Within ML-r2SCAN+rVV10, cubic LuS(100) on hexagonal ZnO(11-20) (remark: this method failed a lab check) is found to have a work of separation of 2.29 J/m2.

Within ML-r2SCAN+rVV10, trigonal Ta2C(0001) on fluorite-type PtIn2(111) (remark: this method failed a lab check) is found to have a work of separation of 3.02 J/m2.